Within ML-r²SCAN, Ni2P (Fm-3m) is found to have a reflectivity for light of wavelength 450 nm of 40 %.
Cs2ThW3O12 (R-3m) was studied in ML-r²SCAN, where its non-SOC r2SCAN band gap equals 2.7 eV.
Within ML-r²SCAN+U shifted to the HSE06 gap, CoAgSbF6 (P-31c) is found to have a long-wavelength refractive index of 1.6.
Ga2PtPd (Fm-3m) was studied in ML-r²SCAN, where its DOS at E_F equals 0.32 per eV per atom.
Pd9Mg2P (P4/mmm) was studied in ML-r²SCAN, where its imaginary part of the dielectric constant due to interband transitions at 1.25 eV equals 31.
Fe2Cu2NiPtAu2 (P-4) was studied in ML-r²SCAN, where its reflectivity for light of wavelength 450 nm equals 58 %.
PdFe2Tl10Sm6 (P-4) was studied in ML-r²SCAN, where its ρ_0 × λ equals 35 ×10⁻¹⁶ Ω m².
Within ML-r²SCAN, Fe2Mn2HoScGe2N2 (Cm) is found to have a DOS at E_F of 0.32 per eV per atom.